La8Ca4SbSe7 (103) [P4mm, #99]
functional: ML-PBEsol
work function: 2.77 eV

Al13Fe2 [P-1, #2]
functional: ML-r2SCAN
plasma frequency: 3.43 eV

Mo3Li4S5 [P-1, #2]
functional: ML-r2SCAN
bulk modulus: 64 GPa

C19H17BrO2 (40-1) [P21, #4], from the bulk band edges
functional: ML-r2SCAN
ionization energy: 5.55 eV

PtMgSr3O6 [R-3c, #167], point defect V_O
functional: ML-HSE06
remark: further charges may be stable
transition level above valence band (+1/0): 1.29 eV

Y2O3(110)/Os(0001) interface
functional: ML-r²SCAN+rVV10 with HSE06 band edges
electron barrier: 2.54 eV

BiBa2SbO4F2 [P21/m, #11]
functional: ML-r2SCAN
remark: without LO-TO splitting
top optical phonon: 671 cm-1

LaInBSe3 [C2/m]
functional: ML-r²SCAN+rVV10
energy of formation: -1.04 eV/atom

ScYbCaS4 [Pnma, #62], temp. 300 K
functional: ML-r²SCAN+rVV10
isotopically pure lattice thermal conductivity: 3.6 W/(m K)

Bi2Se3(0001) (R-3m)/TiO2(112) (I41/amd) stack
functional: ML-r²SCAN+rVV10
remark: this method failed a lab check
work of separation: 0.24 J/m²

Cs3UF7 [Cm]
functional: ML-r²SCAN+U
hole mass: 48 m_e

amorphous zirconium bismuth oxide (Bi/(Zr+Bi) = 0.13)
functional: ML-r²SCAN+rVV10
remark: a learned potential made the glass
density: 5.99 g/cm³

Pd3B on H-terminated diamond(001)
functional: ML-r²SCAN with HSE06 band edges
remark: this method failed a lab check
electron barrier: 4.87 eV

AlNiV [P63/mmc, #194]
functional: ML-r2SCAN
shear modulus: 80 GPa

ZnAg2SiO3S (110) [Cm, #8]
functional: ML-r²SCAN+rVV10
surface energy: 0.75 J/m2

Pt3W2Zr3N12 [Ia-3d, #230]
functional: ML-r2SCAN
shear modulus: 104 GPa

a-Hf0.8Ti0.2O1.45N0.36 gate dielectric on MoS2 monolayer
functional: ML-r²SCAN with hybrid band edges
remark: a learned potential made the glass; this method failed a lab check
electron barrier: 1.51 eV

MgAg [R-3m], (10-10) surface
functional: ML-r2SCAN
work function: 3.88 eV

cesium strontium fluoride [Pm-3m, #221]
functional: ML-r2SCAN
electronic permittivity: 2.15

Mg32Si15C [Im-3m, #229], point defect V_C^{×}, carbon-rich environment
functional: ML-r2SCAN
defect formation energy: 1.17 eV

CoMgSrF6 [P-31c, #163]
functional: ML-r²SCAN+U
hole mass: 38 m_e

HfIr3 on a GaAs(001) substrate
functional: ML-r2SCAN
interface energy: 0.77 J/m²

La4CS [P2/m, #10], (C_S + S_C) defect complex, charge: 0
functional: ML-r2SCAN
energy to exchange two nearby atoms: 0.25 eV

samarium(III) sulfide [Pnma, #62], point defect Sm_S
functional: ML-HSE06
remark: further charges may be stable; 4f levels left out
transition level above valence band (0/-1): 1.76 eV